Compound	Symmetry	Method	Predicted least direct gap [eV]
tetragonal lithium tetrabromogallate (LiGaBr4)	I-4	ML-HSE06	4.91